Surrogate-model predictions

A complex of Mo in place of one In atom and Sn substituting for In in zinc-blende InP was studied in ML-predicted HSE06 (remark: shallow levels aren't counted), where its distance of the +1/0 level below the conduction band equals 0.27 eV. Within ML-predicted HSE06, Mo on In's site next to Si on In's site in bixbyite In2O3 (Ia-3) (remark: shallow levels aren't counted) is found to have a E_C − ε(+3/+2) of 0.32 eV. P at a Si site next to Re replacing a Si atom in silicon was studied in ML-predicted HSE06 (remark: shallow levels aren't counted), where its E(+1/0) − E_VBM equals 0.86 eV. Within ML-HSE06, the Al_Ga-H_i complex in zinc-blende GaSb is found to have a binding energy with pair and constituents neutral of 0.1 eV. Within estimated r2SCAN, diffusing Ca interstitials carrying total charge +2 in bulk 2H-MoS2 is found to have an energy barrier for diffusion (excluding formation) of 1.42 eV. Be in place of one Sr atom beside B on the Ti site in tetragonal SrTiO3 was studied in ML-predicted HSE06 (remark: shallow levels aren't counted), where its ε(+2/+1) referenced to the valence band edge equals 0.5 eV. Within surrogate HSE06, a Cl atom at an interstitial site beside a B atom occupying a C site in 4H-SiC is found to have a binding energy (positive if they attract) (B_C(0) + Cl_i(+1) → B_C–Cl_i(+1)) of 1.51 eV. A nearest-neighbor pair of Li substituting for Sn and substitutional In on the Sn sublattice in rutile SnO2 was studied in ML-predicted HSE06, where its binding energy (attraction positive) for In_Sn(-1) + Li_Sn(-3) → In_Sn–Li_Sn(-4) equals -1.17 eV. Within estimated r2SCAN, vacancy-assisted Sb on Ge sites (with V_Ge) in the -2 charge state in Ge (diamond-cubic) is found to have a migration enthalpy of 0.94 eV. Within estimated HSE06, substitutional Ag on the Si site as a nearest neighbour of the C_Si substitutional defect in low quartz (SiO2) is found to have a charge-conserving binding energy for Ag_Si(-2) + C_Si(0) → Ag_Si–C_Si(-2) of 1.2 eV. Within ML-r2SCAN, vacancy-assisted Zr on C sites (with V_C) in rock-salt TiC is found to have a migration energy of 5.27 eV. Within ML-HSE06, a complex of Br on the Te sublattice and the Mo_Cd substitutional defect at nearest-neighbour separation in zinc-blende CdTe is found to have a binding energy for all-neutral constituents of 0.28 eV. Al at a site normally held by Y with the Ga_O substitutional defect as its nearest neighbour in cubic Y2O3 (Ia-3) was studied in ML-HSE06 (remark: shallow levels aren't counted), where its ε(+5/+3) referenced to the valence band edge equals 1.77 eV. Within ML-predicted HSE06, a Si_Al substitution paired with a Cl_i interstitial in zinc-blende AlAs (F-43m) (remark: shallow levels aren't counted) is found to have a position of the +2/0 level above the VBM of 0.8 eV. Interstitial Si diffusion in La2O3 (P-3m1) (hexagonal, charge +2) was studied in surrogate HSE06, where its migration barrier equals 1.51 eV. A complex of a single Ag atom replacing Al and a vacant O site at nearest-neighbour separation in theta-Al2O3 was studied in surrogate HSE06 (remark: shallow levels aren't counted), where its thermodynamic 0/-2 level above the valence band equals 4.37 eV. Within estimated HSE06, the C_O-K_Be complex in wurtzite BeO (P63mc) (remark: shallow levels aren't counted) is found to have a transition level for 0/-1 relative to the VBM of 4.15 eV. Within estimated r2SCAN, the As_O–V_O complex, q = -1 in HfO2 (polar orthorhombic) is found to have a migration barrier of 3.05 eV. The nearest-neighbour configuration of the H_i defect and the Mo-on-Al substitution in wurtzite AlN (P63mc) was studied in estimated HSE06 (remark: shallow levels aren't counted), where its transition level for +3/+2 relative to the VBM equals 0.98 eV. The Nb_Si substitutional defect and the Sn-on-Si substitution side by side in zircon-type ZrSiO4 was studied in ML-estimated HSE06, where its charge-conserving binding energy for Nb_Si(0) + Sn_Si(0) → Nb_Si–Sn_Si(0) equals 0.11 eV. The nearest-neighbour pair of the P-on-F substitution and one Ni atom in place of a host Ca atom in fluorite CaF2 was studied in estimated HSE06 (remark: shallow levels aren't counted), where its (-3/-4) level measured from the valence band maximum equals 8.19 eV. Within estimated HSE06, a Ga_S substitution paired with a Ta_Zn substitution in zinc-blende ZnS (remark: shallow levels aren't counted) is found to have a transition level above valence band (+2/+1) of 0.38 eV. Within ML-predicted HSE06, Y on the Ga sublattice and one Be atom in an interstitial position on neighbouring sites in monoclinic Ga2O3 is found to have a binding energy associated with Y_Ga(0) + Be_i(0) → Y_Ga–Be_i(0) of 0.21 eV. The Cu_Si-Zn_Si pair in zircon-type HfSiO4 was studied in surrogate HSE06, where its association energy for Cu_Si(+1) + Zn_Si(+1) → Cu_Si–Zn_Si(+2) equals 0.31 eV.